# Properties predicted by machine learning for materials that may not exist

We ran ML-r2SCAN on crystalline CrNi deposited on amorphous ZrO$_2$, interfacial oxygen 4.5 nm⁻² (remark: a learned potential made the glass; this method failed a lab check) and found that its Φ$_m$,eff is 4.5 eV.
We ran ML-r2SCAN with HSE06 band edges on a vacant O site in Ba$_2$Sr$_4$Lu$_2$Tl$_4$O$_{15}$ [P-1] (Δμ at the growth limit of lowest defect ΔH$_f$) (remark: further charges may be stable) and found that its midgap formation energy is 0.4 eV.